Ba2MgRhO6 in P63mc, (10-10) surface plane by ML-DFT (r2SCAN) => valence band maximum below the vacuum level 4.06 eV
Al3SiGeSbAs2 in R3m, (11-20) surface plane by ML-DFT (r2SCAN) => valence band maximum below the vacuum level 5.08 eV
CdZn2Ge3Sb2P4 in Fdd2, (1 0 0) surface plane by ML-DFT (r2SCAN) => valence band maximum below the vacuum level 5.03 eV
Te3H24Se9I8 in Cc, (0 1 0) surface plane by ML-r2SCAN+rVV10 => valence band maximum below the vacuum level 5.86 eV
Rb3Li3Mg10Te5Se8 in Pmn21, (0 1 1) surface plane by ML-DFT (r2SCAN) => valence band maximum below the vacuum level 4.91 eV
Sr3Sc2O6 in I4/mmm, (3 0 1) surface plane by ML-r2SCAN+rVV10 => valence band maximum below the vacuum level 4.15 eV
InAlAsP in R3m, (11-20) surface plane by ML-DFT (r2SCAN) => valence band maximum below the vacuum level 5.45 eV
Be3Se2S in Cmc21, (1 0 0) surface plane by ML-r2SCAN+rVV10 => valence band maximum below the vacuum level 6.64 eV
Mn(PO3)(O2) in Cc, (1 0 0) surface plane by ML-DFT (r2SCAN) => valence band maximum below the vacuum level 8.15 eV
Mg4Be3Zn9Se16 in P1, (1 1 1) surface plane by ML-r2SCAN+rVV10 => valence band maximum below the vacuum level 6.10 eV
Cs2HfO3 in Pnma, (1 1 2) surface plane by ML-r2SCAN+rVV10 => valence band maximum below the vacuum level 3.39 eV
Ca2NI in R-3m, (0001) surface plane by ML-DFT (r2SCAN) => valence band maximum below the vacuum level 5.71 eV